Approximate values: calculated results with some random noise added.

For Sn_Ga-Be_Ga in wurtzite gallium(III) nitride (P63mc, No. 186), we find the approximate HSE06 complex binding energy (neutral defects, positive means attraction) to be 3.25 eV.
For the complex binding energy (neutral defects, positive means attraction) of H_i-Si_In in ZB indium(III) phosphide, approximate HSE06 yields about 1.1 eV.
Question: For Nb_Hf-Ca_Hf in monoclinic hafnium dioxide (P21/c, No. 14) (remark: the host may rearrange around Ca_Hf(0)), what is the complex binding energy (neutral defects, positive means attraction) in approximate HSE06? Answer: 2.32 eV.
Method: approximate HSE06; property: complex binding energy (neutral defects, positive means attraction); structure: V_In-Si_In in zinc-blende indium(III) phosphide (F-43m, No. 216) (remark: Si_In–v_In can rearrange into a lower defect; v_In(0) can rearrange into a lower defect; the host may rearrange around v_In(0); v_In can rearrange into a lower defect); value: 1.2 eV.
Approximate HSE06 complex binding energy (neutral defects, positive means attraction) for Si_C-Cl_C in 4H-carborundum (P63mc, No. 186): -0.51 eV.
The complex binding energy (neutral defects, positive means attraction) that approximate HSE06 assigns to Al on Si's site next to Al on Si's site in ZrSiO4 (I41/amd) is about 0.3 eV.
Q: What is the approximate HSE06 complex binding energy (neutral defects, positive means attraction) for F_O-C_O in α-quartz silicon dioxide (remark: C_O–F_O(0) has rearranged away from the named sites; the host may rearrange around F_O(0))? A: about 4.27 eV.
Our approximate HSE06 estimate of the complex binding energy (neutral defects, positive means attraction) for Sn on Si's site next to interstitial Cl in diamond cubic Si (Fd-3m) is -0.6 eV.
System: H_i-C_Al in corundum (aluminium oxide); functional: approximate HSE06; complex binding energy (neutral defects, positive means attraction): about 5.6 eV.
For V_O-Al_Zr in m-zirconium oxide, the approximate HSE06 complex binding energy (neutral defects, positive means attraction) is about 3.51 eV.
The approximate HSE06 result for the complex binding energy (neutral defects, positive means attraction) of Nb_Mo-C_S in 2H-molybdenum(IV) sulfide (P63/mmc, No. 194) is -0.46 eV.
Entry for F on O's site next to Sr on Hf's site in monoclinic HfO2 (P21/c) (remark: the host may rearrange around Sr_Hf(0)): approximate HSE06 complex binding energy (neutral defects, positive means attraction) = about 5.35 eV.
Checked the approximate HSE06 complex binding energy (neutral defects, positive means attraction) for Zn_Ga-Hf_Ga in beta-gallia and got about 3.89 eV.
Density functional theory with approximate HSE06 puts the complex binding energy (neutral defects, positive means attraction) for Y_Ti-Al_Ti in anatase titania at about 0.67 eV.
The approximate HSE06 value of the complex binding energy (neutral defects, positive means attraction) for Sb on Si's site next to Sn on Si's site in diamond cubic Si (Fd-3m) is about 0.1 eV.
Question: For Zn_Ga-S_N in wurtzite gallium(III) nitride, what is the complex binding energy (neutral defects, positive means attraction) in approximate HSE06? Answer: about 3.38 eV.
The approximate HSE06 functional places the complex binding energy (neutral defects, positive means attraction) for Ti_Zr-Hf_Zr in monoclinic zirconium oxide at about -0.11 eV.
Using approximate HSE06, we find that the complex binding energy (neutral defects, positive means attraction) for Ta on Hf's site next to interstitial H in HfZrO4 (Pc, an ordered alloy) is about 2.6 eV.
